BaMg2Sn2O7 (Pna21) by ML-r2SCAN meta-GGA -> effective mass of electrons 0.35 m_0
La9LiK3H14O20 (P21/c, #14) by ML-r2SCAN+rVV10 -> effective mass of electrons 5.5 m_0
C10H12IN5O3 (P21, #4) by ML-r2SCAN+rVV10 -> effective mass of electrons 8.6 m_0
PbTlLiCl6 (P-31c, #163) by ML-r2SCAN+rVV10 -> effective mass of electrons 0.76 m_0